Mn3PtSb2 (space group P-4m2); ML-PBEsol; phonon-limited resistivity at 300 K 40.5 μΩ cm
LaAlAs (space group I4_1md, #109); ML-r²SCAN; phonon-limited resistivity at 300 K 59 μΩ cm
Li14GePd7Pt11 (space group P4mm, #99); ML-r²SCAN; phonon-limited resistivity at 300 K 9.9 μΩ cm
Ba2Y6CuAu (space group Pm-3m); ML-r²SCAN; phonon-limited resistivity at 300 K 108 μΩ cm
CaC6 (space group P6_3/mmc, #194); ML-r²SCAN; phonon-limited resistivity at 300 K 15.9 μΩ cm
Y8CuGe5 (space group I-4, #82); ML-r²SCAN; phonon-limited resistivity at 300 K 188 μΩ cm
Sc2SbSe (space group P-6m2, #187); ML-r²SCAN; phonon-limited resistivity at 300 K 32.7 μΩ cm
Al12Ge (space group P2/m); ML-r²SCAN; phonon-limited resistivity at 300 K 5.7 μΩ cm
Sr2LaSi4 (space group Immm, #71); ML-r²SCAN; phonon-limited resistivity at 300 K 47 μΩ cm
Hf4Co4GeAs3 (space group P-43m, #215); ML-PBEsol; phonon-limited resistivity at 300 K 73 μΩ cm
NiRhSn4 (space group P4/mmm, #123); ML-r²SCAN; phonon-limited resistivity at 300 K 11.8 μΩ cm
PrRuGe (space group P4/nmm, #129); ML-r²SCAN; phonon-limited resistivity at 300 K 59 μΩ cm